## Ag1 Cl6 Rb2 Sc1 (No. 14)
ML-r2SCAN+SOC results
CB spin-splitting coefficient α: 0.000 eV Å

## Ca2 Mg1 P3 Si4 (No. 95)
ML-r²SCAN results
mean atomic volume: 21 Å3/atom

## Ag1 Ba1 Bi1 Se3 (No. 63)
ML-r2SCAN+rVV10 results
energy offset of the second conduction band from the first: 0.3 eV

## Er1 Ge1 Ni1 Ti1 (No. 129)
ML-r²SCAN results
absorptive part of the interband relative permittivity at 1.5 eV: 22

## La4 S7 Sn1 (No. 12)
ML-r²SCAN results
transverse contraction ratio: 0.32

## Hf1 Nb1 O6 Sc1 (No. 102), at a temperature of 300 K
ML-r²SCAN results
frequency ω at which the normalized cumulative κ$_L$ reaches 90%: 219 cm^-1

## Ir1 Si1 Zr1 (No. 62)
ML-r²SCAN results
figure of merit ρ$_{0λ}$: 19 ×10⁻¹⁶ Ω m²

## Ag1 Ce1 O12 P4 (No. 14)
ML-r2SCAN+U shifted to the HSE06 gap results
estimated absorption threshold measured from the band-gap energy: 1.78 eV